Estimated by a model fitted to DFT

With ML-predicted HSE06, we obtain for a lithium–vacancy defect pair (Li_{Al}–V_{Al}) in alpha-alumina (remark: shallow levels aren't counted) a (+1/0) level relative to the valence band maximum of 1.07 eV. With estimated HSE06, we obtain for a carbon–tellurium defect pair (C_{Ga}–Te_{N}) in wurtzite gallium nitride (P6₃mc) (remark: shallow levels aren't counted) a (+2/+1) level relative to the valence band maximum of 2.7 eV.